Q: What does ML-r2SCAN+rVV10 with HSE06 band edges give for a Sr-on-Pb substitution (Sr_Pb) in Pb1 Se6 Sn1 Zr2 (space group R-3, No. 148) (in the growth that favours it most) (remark: further charges may be stable)?
A: The formation energy ΔEf with the Fermi level at the center of the bandgap is 0.21 eV.

Task: estimate the ML-r2SCAN with HSE06 band edges result for Al on Si's site in BeCdSi2P4 (space group I-4) (in the growth that favours it most) (remark: further charges may be stable).
Answer: formation energy ΔEf with the Fermi level at the center of the bandgap 0.21 eV

Task: estimate the ML-r2SCAN with HSE06 band edges result for a F-on-O substitution (F_O) in Ruddlesden–Popper Ba3Zr2O7 (in the growth that favours it most) (remark: further charges may be stable).
Answer: formation energy ΔEf with the Fermi level at the center of the bandgap -1.39 eV

Q: What does an ML model of the study of a defect (r2SCAN+rVV10, against HSE06's band edges) give for a F interstitial defect (F_i) in As4 Be1 Mg1 Sn2 (space group I-4, No. 82) (remark: further charges may be stable)?
A: The defect formation energy E_f (EF at midgap, most favorable chemical potentials) is 2.22 eV.

Q: What does ML-r2SCAN with HSE06 band edges give for Ge vacancy in CsBiGeS4 (space group P21/c) (in the growth that favours it most) (remark: further charges may be stable)?
A: The formation energy ΔEf with the Fermi level at the center of the bandgap is 1.24 eV.

Task: estimate the ML-r2SCAN with HSE06 band edges result for a N-on-O substitution (N_O) in potassium tantalate (space group C2/m, No. 12) (in the growth that favours it most) (remark: further charges may be stable).
Answer: formation energy ΔEf with the Fermi level at the center of the bandgap 1.71 eV

Q: What does ML-r2SCAN with HSE06 band edges give for O vacancy in SrBi2Nb2O9 (space group P3) (in the growth that favours it most) (remark: further charges may be stable)?
A: The formation energy ΔEf with the Fermi level at the center of the bandgap is 0.02 eV.

Q: What does an ML model of the study of a defect (r2SCAN, against HSE06's band edges, with one trapped carrier's self-interaction removed) give for a K-on-La substitution (K_La) in Cd1 Cs1 La1 Te3 (space group Cmcm, No. 63) (remark: further charges may be stable)?
A: The defect formation energy E_f (EF at midgap, most favorable chemical potentials) is 0.40 eV.

Q: What does ML-r2SCAN with HSE06 band edges give for an Al vacancy (V_Al) in Ag1 Al1 Ge1 S4 (space group I-4, No. 82) (in the growth that favours it most) (remark: further charges may be stable)?
A: The formation energy ΔEf with the Fermi level at the center of the bandgap is 1.98 eV.

Task: estimate the ML-r2SCAN with HSE06 band edges result for interstitial H in AgAl3As2Se2 (space group P-4m2) (in the growth that favours it most) (remark: further charges may be stable).
Answer: formation energy ΔEf with the Fermi level at the center of the bandgap 1.74 eV

Q: What does an ML model of the study of a defect (r2SCAN, against HSE06's band edges) give for a H interstitial defect (H_i) in Be3 N4 W1 (space group Pmn21, No. 31) (remark: further charges may be stable)?
A: The defect formation energy E_f (EF at midgap, most favorable chemical potentials) is 1.47 eV.

Task: estimate the ML model of the study of a defect (r2SCAN, against HSE06's band edges) result for a B-on-Ge substitution (B_Ge) in ordered Ge0.75Si0.25 (space group P-4m2, No. 115) (remark: further charges may be stable).
Answer: defect formation energy E_f (EF at midgap, most favorable chemical potentials) 0.63 eV

Task: estimate the ML-r2SCAN+rVV10 with HSE06 band edges result for In on Cd's site in Cu2CdSnTe4 (space group I-42m) (in the growth that favours it most) (remark: further charges may be stable).
Answer: formation energy ΔEf with the Fermi level at the center of the bandgap 0.28 eV

Q: What does ML-r2SCAN+rVV10 with HSE06 band edges give for Mg vacancy in Mg4TeS3 (space group R3m) (in the growth that favours it most) (remark: further charges may be stable)?
A: The formation energy ΔEf with the Fermi level at the center of the bandgap is 1.25 eV.

Task: estimate the ML model of the study of a defect (r2SCAN+rVV10, against HSE06's band edges) result for Sb on Te's site in TeSe (space group P1) (remark: further charges may be stable).
Answer: defect formation energy E_f (EF at midgap, most favorable chemical potentials) 0.42 eV

Task: estimate the ML-r2SCAN with HSE06 band edges result for a Br interstitial defect (Br_i) in ordered In0.5Al0.5N (space group I-42d, No. 122) (in the growth that favours it most) (remark: further charges may be stable).
Answer: formation energy ΔEf with the Fermi level at the center of the bandgap 7.09 eV

Q: What does an ML model of the study of a defect (r2SCAN+rVV10, against HSE06's band edges) give for interstitial H in Mg2SeS (space group Pmmn) (remark: further charges may be stable)?
A: The defect formation energy E_f (EF at midgap, most favorable chemical potentials) is 2.18 eV.

Task: estimate the ML-r2SCAN with HSE06 band edges result for a Zn vacancy (V_Zn) in O6 S1 Sr2 Zn1 (space group I4/m, No. 87) (in the growth that favours it most) (remark: further charges may be stable).
Answer: formation energy ΔEf with the Fermi level at the center of the bandgap 0.00 eV

Task: estimate the ML-r2SCAN+rVV10 with HSE06 band edges result for an O self-interstitial (O_i) in O1 Si1 Te1 (space group P63mc, No. 186) (in the growth that favours it most) (remark: further charges may be stable).
Answer: formation energy ΔEf with the Fermi level at the center of the bandgap 2.36 eV

Task: estimate the ML-r2SCAN with HSE06 band edges result for a F-on-S substitution (F_S) in iridium(III) sulfide (space group Pbcn, No. 60) (in the growth that favours it most) (remark: further charges may be stable).
Answer: formation energy ΔEf with the Fermi level at the center of the bandgap 1.65 eV

Task: estimate the ML model of the study of a defect (r2SCAN, against HSE06's band edges, with one trapped carrier's self-interaction removed) result for a H interstitial defect (H_i) in Ba3 O4 (space group P42/mbc, No. 135) (remark: further charges may be stable).
Answer: defect formation energy E_f (EF at midgap, most favorable chemical potentials) 0.32 eV

Q: What does ML-r2SCAN with HSE06 band edges give for an Ag vacancy (V_Ag) in Ag2 Al2 Se1 Te3 (space group C2, No. 5) (in the growth that favours it most) (remark: further charges may be stable)?
A: The formation energy ΔEf with the Fermi level at the center of the bandgap is -0.16 eV.

Task: estimate the ML-r2SCAN with HSE06 band edges result for a N-on-P substitution (N_P) in Ga5 P3 S1 Se2 (space group Pmm2, No. 25) (in the growth that favours it most) (remark: further charges may be stable).
Answer: formation energy ΔEf with the Fermi level at the center of the bandgap 1.41 eV

Q: What does ML-r2SCAN with HSE06 band edges give for an O self-interstitial (O_i) in Cd2 Ge1 O6 Ti1 (space group P21/c, No. 14) (in the growth that favours it most) (remark: further charges may be stable)?
A: The formation energy ΔEf with the Fermi level at the center of the bandgap is 3.32 eV.

Task: estimate the ML model of the study of a defect (r2SCAN, against HSE06's band edges) result for a Na interstitial defect (Na_i) in N6 Ta3 Y1 (space group P21/m, No. 11) (remark: further charges may be stable).
Answer: defect formation energy E_f (EF at midgap, most favorable chemical potentials) 3.23 eV

Q: What does ML-r2SCAN with HSE06 band edges give for a Ni-on-Li substitution (Ni_Li) in Li2 S1 Se1 Zn1 (space group I-43d, No. 220) (in the growth that favours it most) (remark: further charges may be stable)?
A: The formation energy ΔEf with the Fermi level at the center of the bandgap is 0.89 eV.

Q: What does ML-r2SCAN with HSE06 band edges give for a Ni-on-Mg substitution (Ni_Mg) in Hf1 Mg1 N2 (space group I41/amd, No. 141) (in the growth that favours it most) (remark: further charges may be stable)?
A: The formation energy ΔEf with the Fermi level at the center of the bandgap is 1.65 eV.

Q: What does ML-r2SCAN+rVV10 with HSE06 band edges give for an O self-interstitial (O_i) in molybdenum dioxide (space group P63/mmc, No. 194) (in the growth that favours it most) (remark: further charges may be stable)?
A: The formation energy ΔEf with the Fermi level at the center of the bandgap is 3.23 eV.

Task: estimate the ML-r2SCAN+rVV10 with HSE06 band edges result for a Sb-on-Te substitution (Sb_Te) in strontium telluride (space group Fm-3m, No. 225) (in the growth that favours it most) (remark: further charges may be stable).
Answer: formation energy ΔEf with the Fermi level at the center of the bandgap 0.59 eV

Q: What does ML-r2SCAN+rVV10 with HSE06 band edges give for Mg on the As site (Mg_As) in As2 Mg1 (space group I4122, No. 98) (in the growth that favours it most) (remark: further charges may be stable)?
A: The formation energy ΔEf with the Fermi level at the center of the bandgap is 2.21 eV.

Q: What does ML-r2SCAN with HSE06 band edges give for a Ca self-interstitial (Ca_i) in Ca1 Sn1 Sr1 (space group Pnma, No. 62) (in the growth that favours it most) (remark: further charges may be stable)?
A: The formation energy ΔEf with the Fermi level at the center of the bandgap is 1.82 eV.

Task: estimate the ML-r2SCAN+rVV10 with HSE06 band edges result for a Br-on-S substitution (Br_S) in Bi2 O1 S2 (space group P4/nmm, No. 129) (in the growth that favours it most) (remark: further charges may be stable).
Answer: formation energy ΔEf with the Fermi level at the center of the bandgap -0.03 eV